Estimates, from a fitted model

# ML-estimated highest phonon frequency [cm⁻¹]; ML-estimated elastic modulus E [GPa]; ML-estimated bulk modulus [GPa]; ML-estimated thermal expansion coefficient [10⁻⁶/K]; ML-estimated Debye temperature [kelvin]
Si3Ni2Se3 (space group R3) = 450 107 82 12.0 337
AlH0.6F2.4 (space group R-3c) = 1255 129 44.4 18.7 649
Mn0.3Fe0.7CO3 = 1465 107 110 11.2 493
Mg3Ti4O11 = 745 228 155 9.3 657
PbMgGd2O6 = 628 175 146 9.6 387
Ta2O2F3 (space group C2/c) = 765 148 114 10.4 324
Ni2Mg2Tb = 297 71 66 15.2 269
AgSbP2S6 = 543 36.6 25.8 16.0 218
CsSC2 = 1976 16.0 15.4 29.1 150
LiSc3O8 = 876 147 125 13.2 592
Au2ZnMnKF11 = 639 41.2 34.9 18.9 226
K2Fe3Pb2F12 (space group P213) = 485 55 51 19.4 290
Co2ScGe2 = 345 181 136 11.8 411
MgCa2TeO6 = 767 202 142 10.4 578
Mg0.95Fe0.05O = 483 285 166 11.5 897
In2Sr3O5Cl2 = 627 100 85 14.0 336
Cu2NaIO6 = 773 81 55 17.4 341
Cs2NiW2O8 = 954 62 45.7 16.1 242
AgO2 = 725 86 79 12.6 308
Tl2In0.06AgBi0.94Cl6 = 276 23.2 26.2 24.2 138
Li3V2As2O8F3 = 983 89 55 14.7 436
Pd3S4 = 404 63 64 9.2 252
SnB3 = 1034 231 129 6.2 595
Ba8Ca3Ti8O27 = 768 172 122 11.1 431
CsTa5Sb3 = 223 81 57 13.5 182
SrCaZn2O4 = 633 137 109 12.4 434
IrGeTe = 280 205 138 8.2 333
SbTiCl8 = 451 13.2 9.0 27.9 152
Ag3Rb3As2 (space group R-3m) = 224 25.4 21.6 35.9 151
Ta3NbSn2C2 = 633 221 197 8.1 308
SrBa2SeO6 = 755 132 111 12.4 380
Sn2Ca11N10 = 656 115 84 12.8 437